K2Mn3Cl8 (space group C2/m) by ML-r2SCAN+U+rVV10 → electron effective mass 3.2 m₀